A fitted model's guesses (not first-principles results):

1. trigonal BaGeTeO$_6$ (P312), temp. 300 K: ML-r2SCAN four phonon percent of heat carrying phonons scattering 5.3
2. tetragonal CsK$_2$V$_3$S$_9$ (P4mm), temp. 300 K: ML-r2SCAN four phonon percent of heat carrying phonons scattering 21